Source of all values: a machine-learned model estimating the named method's output, not calculations or measurements. Some random noise has been added.

For Nb₃Rh on Si(110) with a single B interstitial at the interface (remark: an idealized interface), the ML-r2SCAN meta-GGA interfacial segregation energy is -2.9 eV.
For one Pt atom in an interstitial position at the interface of Ge(001) with an overlayer of a-TiO₂ (remark: an idealized interface; a learned potential made the glass), the segregation energy (best interface site versus semiconductor bulk, negative values favour pile-up) at the ML-r2SCAN meta-GGA level of theory is -0.7 eV.
In the ML-r2SCAN meta-GGA description of the vanadium interstitial at the interface between WIr (relaxed from COD 1523681) and SiGe(001) (remark: an idealized interface), the dopant segregation energy (positive if the dopant prefers the semiconductor interior to every interface site) is -2.0 eV.
The solute segregation energy (energy with the dopant at its preferred interface site less that with it in the semiconductor) obtained with ML-r2SCAN meta-GGA for a substitutional S atom at the Si(111) face beneath a layer of Gd₅Si₃ (relaxed from COD 1533596) (remark: an idealized interface) is about -4.6 eV.
